Estimates for ideal, clean interfaces

surrogate r²SCAN+rVV10 predicts that HfRu(110)/Mo₂B(211) has a separation work of 4.6 J m-2.

surrogate r²SCAN+rVV10 gives TiB₂(101̄2)/MgPd(110) a separation work of 2.6 J m-2.

surrogate r²SCAN+rVV10 predicts that HfH₂(101)/K₂Te(111) (remark: this method failed a lab check: work of separation) has a separation work of 0.3 J m-2.

surrogate r²SCAN+rVV10 gives MoP(0001)/hexagonal YSi₂(101̄0) a separation work of 4.5 J m-2.

surrogate r²SCAN+rVV10 predicts that PdP₂O₆(010)/Ca₂SiO₄(100) has a separation work of 0.5 J m-2.

surrogate r²SCAN+rVV10 gives PaIr₃(111)/SrMg(100) a separation work of 2.9 J m-2.

surrogate r²SCAN+rVV10 gives LaZn(110)/YNiBi(110) (remark: this method failed a lab check: work of separation) a separation work of 2 J m-2.

surrogate r²SCAN+rVV10 predicts that PdSb₂(111)/Na₃Sb(0001) (remark: this method failed a lab check: work of separation) has a separation work of 1 J m-2.

surrogate r²SCAN+rVV10 predicts that TlBr(110)/hexagonal MoS₂(0001) has a separation work of 0.3 J m-2.

surrogate r²SCAN+rVV10 gives F-43m YNiBi(100) on P212121 BeO2H2(001) a separation work of 0.9 J m-2.

surrogate r²SCAN+rVV10 gives Ti₂N(111)/UO₃(110) (remark: this method failed a lab check: work of separation) a separation work of 3.4 J m-2.

surrogate r²SCAN+rVV10 predicts that In₄Sn₃O₁₂(001)/CuGaS₂(110) has a separation work of 1.1 J m-2.

surrogate r²SCAN+rVV10 gives Y₂BiO₂(103)/Ti₂N(210) a separation work of 2.2 J m-2.

surrogate r²SCAN+rVV10 gives Hf(101̄1)/NiAl(110) a separation work of 3.7 J m-2.

surrogate r²SCAN+rVV10 gives VB(001)/SrCaSi(001) (remark: this method failed a lab check: work of separation) a separation work of 2 J m-2.

surrogate r²SCAN+rVV10 gives TaN(112̄0) (P6̄2m)/TiRu(110) a separation work of 3.9 J m-2.

surrogate r²SCAN+rVV10 gives Pr₂O₂S(0001)/BiPO₄(0001) a separation work of 1.1 J m-2.

surrogate r²SCAN+rVV10 predicts that MoB₂(101̄4)/RbLaSe₂(0001) (remark: this method failed a lab check: work of separation) has a separation work of 0.5 J m-2.

surrogate r²SCAN+rVV10 gives YPt₂(110)/ScB₁₂(100) a separation work of 3 J m-2.

surrogate r²SCAN+rVV10 gives ScAs(100)/CuSe₂(001) a separation work of 0.9 J m-2.

surrogate r²SCAN+rVV10 predicts that V₃S(110)/CrSb(101̄0) has a separation work of 2 J m-2.

surrogate r²SCAN+rVV10 predicts that cubic ZnS(111)B/AlP(111)A has a separation work of 2.3 J m-2.

surrogate r²SCAN+rVV10 gives Pm-3m VIr3(110) on P42/mnm IrO2(110) a separation work of 3.5 J m-2.

surrogate r²SCAN+rVV10 predicts that Ni₂In₃(011̄1)/BaSrTi₂O₆(110) [perovskite (100)] (remark: this method failed a lab check: work of separation) has a separation work of 1 J m-2.